Read every value below as a machine-learned estimate of what the stated method would give, not as a calculation or measurement. Some random noise has been added.

Modelling a complex of the C_Si substitutional defect and a single Si vacancy at nearest-neighbour separation in zircon, ZrSiO4 with ML-predicted HSE06, one finds that the neutral-pair binding energy (positive when the pair is more stable than its separate neutral parts) is 0.6 eV.
For a single Se atom replacing O in the first coordination shell of the C_i defect in zircon, ZrSiO4, we find the ML-predicted HSE06 binding energy (separated minus paired, all defects neutral) to be about 0.6 eV.
The ML-predicted HSE06 prediction for the pair stabilization energy (energy saved by combining two neutral defects into a neutral complex) of the P-on-Al substitution in the first coordination shell of substitutional As on the N site in AlN is 1.27 eV.
With ML-predicted HSE06, the pairing energy (isolated neutral defects minus neutral pair, positive if bound) for rutile GeO2 containing F occupying one O site and Sr occupying one Ge site as nearest neighbours is 4.0 eV.
When the 1NN complex of an interstitial Zn atom with one Cl atom in place of a host O atom in wurtzite ZnO is treated with ML-predicted HSE06, the pair binding energy (neutral charge states, negative if unbound) is -1.1 eV.
With ML-predicted HSE06, the binding energy (neutral pair relative to its separate neutral parts, positive if bound) for the first-neighbour pair formed by the Cr interstitial and the Sc-on-Cu substitution in cuprite Cu2O is about 0.0 eV.
For the defect-pair binding energy (all species neutral, positive for attraction) of the nearest-neighbour pair of F substituting for As and substitutional F on the As site in BAs (F-43m), ML-predicted HSE06 yields 1.67 eV.
Evaluating the pair stabilization energy (energy saved by combining two neutral defects into a neutral complex) for a defect pair in orthorhombic Si2N2O with one Zr atom in an interstitial position next to the Be_Si substitutional defect with ML-predicted HSE06 gives 6.3 eV.
The entry for the nearest-neighbour configuration of one N atom in place of a host O atom and the O vacancy in Y2O3 records the ML-predicted HSE06 pairing energy (isolated neutral defects minus neutral pair, positive if bound) as 3.4 eV.
Turning to the 1NN complex of F at a site normally held by Te with the B_Cd substitutional defect in CdTe (F-43m), the ML-predicted HSE06 neutral complex binding energy amounts to 0.5 eV.
The ML-predicted HSE06 value of the pair stabilization energy (energy saved by combining two neutral defects into a neutral complex) for the C-on-Si substitution in the first coordination shell of Ta at a site normally held by Si in hafnon, HfSiO4 is 0.6 eV.
ML-predicted HSE06 predicts the neutral-state binding energy for a single Ru interstitial in the first coordination shell of O on the As sublattice in InGaAs2 to be about 0.8 eV.
Estimated pair dissociation energy (energy needed to split the neutral pair into isolated neutral defects) for one C atom in place of a host Mo atom directly beside an adsorbed Mo atom in monolayer MoSe2 (ML-predicted HSE06): about 5.9 eV.
Estimated binding energy (separated minus paired, all defects neutral) for a single Bi atom replacing O with P at a site normally held by O as its nearest neighbour in orthorhombic Si2N2O (ML-predicted HSE06): 0.5 eV.
What does ML-predicted HSE06 give for the neutral binding energy (referenced to the two isolated neutral defects, positive if pairing is favoured) of substitutional Cl on the S site paired with the As_Mo substitutional defect at nearest-neighbour distance in monolayer MoS2? 2.37 eV.
With ML-predicted HSE06, the pair dissociation energy (energy needed to split the neutral pair into isolated neutral defects) for one H atom in an interstitial position next to substitutional Au on the In site in InGaAs2 (P-4m2) is about 1.3 eV.
